Predictions of a model fitted to DFT for real and hypothetical materials.

ML-r2SCAN+rVV10 run on CrB(111) [Cmcm]/Y2MoO6(100) [C2/c] stack (remark: this method failed a lab check) finished: work of separation per unit area = 1.38 J m-2
ML-r2SCAN+rVV10 run on CoSn2(101) [I4/mcm]/ZrSiO4(100) [I41/amd] stack (remark: this method failed a lab check) finished: work of separation per unit area = 0.60 J m-2
ML-r2SCAN+rVV10 run on GaP(100) [F-43m]/SrTiO3(110) [Pm-3m] stack (remark: this method failed a lab check) finished: work of separation per unit area = 1.10 J m-2
ML-r2SCAN+rVV10 run on I-42m Cu2ZnSiTe4(001) on R-3m RbHoS2(0001) (remark: this method failed a lab check) finished: work of separation per unit area = 0.27 J m-2
ML-r2SCAN+rVV10 run on NbIr3(100) [Pm-3m]/BaNbO3(100) [Pm-3m] stack (remark: this method failed a lab check) finished: work of separation per unit area = 3.59 J m-2
ML-r2SCAN+rVV10 run on F-43m CdS(110) on P21/c Ca3WO6(010) (remark: this method failed a lab check) finished: work of separation per unit area = 1.09 J m-2
ML-r2SCAN+rVV10 run on PbClF(001) [P4/nmm]/CuAlO2(01-12) [R-3m] stack (remark: this method failed a lab check) finished: work of separation per unit area = 0.43 J m-2
ML-r2SCAN+rVV10 run on P42/mmc PtS(101) on Fm-3m MnS(100) (remark: this method failed a lab check) finished: work of separation per unit area = 1.03 J m-2
ML-r2SCAN+rVV10 run on MoC(10-11) [P-6m2]/MgB4(100) [Pnma] stack (remark: this method failed a lab check) finished: work of separation per unit area = 2.69 J m-2
ML-r2SCAN+rVV10 run on CsS(010) [Immm]/AlN(11-20) [P63mc] stack (remark: this method failed a lab check) finished: work of separation per unit area = 0.63 J m-2
ML-r2SCAN+rVV10 run on LiRhO2(10-14) [R-3m]/SiC(100) [F-43m] stack (remark: this method failed a lab check) finished: work of separation per unit area = 3.74 J m-2
ML-r2SCAN+rVV10 run on LaSe(100) [Fm-3m]/LaAlO3(0001) [R-3c] stack, coincidence cell 3 (remark: this method failed a lab check) finished: work of separation per unit area = 0.97 J m-2
ML-r2SCAN+rVV10 run on ZrSe2(0001) [P-3m1]/Ag3PS4(100) [Pmn21] stack (remark: this method failed a lab check) finished: work of separation per unit area = 0.31 J m-2
ML-r2SCAN+rVV10 run on Hf3Si2(110) [P4/mbm]/ZrO2(111) [Fm-3m] stack (remark: this method failed a lab check) finished: work of separation per unit area = 2.29 J m-2
ML-r2SCAN+rVV10 run on Nb4O5(100) [P42/nmc]/RuB2(110) [Pmmn] stack, coincidence cell 3 (remark: this method failed a lab check) finished: work of separation per unit area = 3.62 J m-2
ML-r2SCAN+rVV10 run on BaB2Se6(001) [Cmce]/PbPo(100) [Fm-3m] stack (remark: this method failed a lab check) finished: work of separation per unit area = 0.29 J m-2
ML-r2SCAN+rVV10 run on LiF(100) [Fm-3m]/AgGaSe2(110) [I-42d] stack (remark: this method failed a lab check) finished: work of separation per unit area = 0.19 J m-2
ML-r2SCAN+rVV10 run on Li(110) [Im-3m]/BaTiO3(110) [P4mm] stack, coincidence cell 2 (remark: this method failed a lab check) finished: work of separation per unit area = 1.83 J m-2
ML-r2SCAN+rVV10 run on Sr2NBr(0001) [R-3m]/CuGaSe2(110) [I-42d] stack (remark: this method failed a lab check) finished: work of separation per unit area = 0.22 J m-2
ML-r2SCAN+rVV10 run on Fm-3m RbF(100) on Fm-3m SrS(100) (remark: this method failed a lab check) finished: work of separation per unit area = 0.43 J m-2
ML-r2SCAN+rVV10 run on NdGa2(0001) [P6/mmm]/K2UO4(001) [I4/mmm] stack (remark: this method failed a lab check) finished: work of separation per unit area = 1.61 J m-2
ML-r2SCAN+rVV10 run on Fm-3m HfN(100) on P63/mmc AuSn(10-10) (remark: this method failed a lab check) finished: work of separation per unit area = 1.70 J m-2
ML-r2SCAN+rVV10 run on Nb2Se(001) [C2/m]/BP(110) [F-43m] stack (remark: this method failed a lab check) finished: work of separation per unit area = 1.15 J m-2
ML-r2SCAN+rVV10 run on AlInN2(100) [Pmc21] [wurtzite (11-20)]/MnF2(100) [P42/mnm] stack (remark: this method failed a lab check) finished: work of separation per unit area = 1.90 J m-2